At the ML-r2SCAN+rVV10 level, amorphous C:H (64 at.% C and 36 at.% H, 2.156 g/cm3) (remark: a learned potential made the glass) shows a Young's modulus of 229 GPa.
According to ML-DFT-r2SCAN, PtSb in contact with SiGe(001) has an interface energy of 0.23 J/m².
At the ML-DFT-r2SCAN level, GaMn$_{2}$Ti [P4/mmm, tetragonal] shows an estimated band gap of 0.00 eV.
According to ML-r2SCAN+rVV10, amorphous Zr$_{28.8}$Hf$_{3.7}$Al$_{1}$O$_{66.5}$ (remark: a learned potential made the glass) has a Young's modulus of 142 GPa.
According to ML-HSE06+SOC, the Ge$_{0.28125}$Si$_{0.71875}$/Ge$_{0.0625}$Si$_{0.9375}$ heterojunction, strained to Si$_{0.75}$Ge$_{0.25}$ (001) (remark: this method failed a lab check) has an electron barrier from the first layer into the second of -0.17 eV.
According to ML-DFT-r2SCAN, Ca$_{2}$Ga$_{6}$N$_{12}$SrTi$_{3}$ [P3$_{1}$21, trigonal] (remark: without LO-TO splitting) has a highest zone-center phonon frequency of 834 cm⁻¹.
At the ML-r2SCAN+U level, Sr4Cu3O7 [I-43m] shows a shear modulus of 59 GPa.
At the ML-r2SCAN+rVV10 level, amorphous Zr$_{17.3}$Ti$_{14.3}$Hf$_{1.7}$O$_{66.7}$ (remark: a learned potential made the glass) shows a Young's modulus of 134 GPa.
According to ML-DFT-r2SCAN, RaCa3Mn4O12 [R-3m] (remark: without LO-TO splitting) has a highest zone-center phonon frequency of 762 cm⁻¹.
At the ML-DFT-r2SCAN level, Al$_{4}$Li$_{2}$Te$_{7}$ [C2, monoclinic] shows a mean electron effective mass of 0.50 electron masses.
According to ML-DFT-r2SCAN, amorphous CoWB (atomic ratio Co:W:B = 65:21:14) (remark: a learned potential made the glass) has a formation energy of 0.14 eV/atom.
According to ML-r2SCAN with HSE06 band edges, a S-site vacancy (VS) in CdGaSSe [Cc, monoclinic] (defect formation energy minimized over growth conditions) (remark: further charges may be stable) has a formation energy with Fermi level in mid gap of 1.35 eV.